Surrogate-model predictions

Formula & Theory & Remark & Work of separation [J/m²] \\
\hline
Tl(0001) on Ta-ended TaB2(0001) (aluminium diboride structure) & surrogate r²SCAN+rVV10 & this method has passed no lab check, and failed one on pairs that react & 2.25 \\
P6/mmm ZrB2(11-20) on I41/a SrMoO4(112) & surrogate r²SCAN+rVV10 & this method failed a lab check: work of separation & 1.82 \\
cubic tantalum nitride (100)/tetragonal molybdenum dioxide (100) & surrogate r²SCAN+rVV10 & - & 2.2 \\
copper(111)/La2GeI2(0001) & surrogate r²SCAN+rVV10 & this method failed a lab check: work of separation & 0.51 \\
ZrMo2(110)/Bi2In4S9(001) & surrogate r²SCAN+rVV10 & this method failed a lab check: work of separation & 3.43 \\
V3B2(110)/molybdenum phosphide (0001) & surrogate r²SCAN+rVV10 & - & 5.65 \\
zirconium disulfide (0001)/magnesium stannide (110) & surrogate r²SCAN+rVV10 & - & 0.57 \\
Fm-3m NiSi2(111) on Fm-3m Th(111) & surrogate r²SCAN+rVV10 & - & 3.03 \\
Fm-3m Co(110) on Pm-3m ScF3(100) & surrogate r²SCAN+rVV10 & this method failed a lab check: work of separation & 0.45 \\
cadmium diphosphide (010)/zinc oxide (10-10) & surrogate r²SCAN+rVV10 & - & 0.91 \\
Cmcm CaTi2O4(021) on Pm-3m TmAu(110) & surrogate r²SCAN+rVV10 & - & 2.68 \\
tantalum nitride (10-10) [P-6m2]/niobium monoxide (100) & surrogate r²SCAN+rVV10 & - & 4.88 \\
HoMg(100)/lithium(100) & surrogate r²SCAN+rVV10 & - & 1.32 \\
titanium diboride (10-11)/BaAg2(011) & surrogate r²SCAN+rVV10 & - & 1.6 \\
iron monoboride (001)/lanthanum disilicate (001) & surrogate r²SCAN+rVV10 & this method failed a lab check: work of separation & 1.15 \\
PtCoO2(0001)/LaCu2(10-11) & surrogate r²SCAN+rVV10 & - & 4.61 \\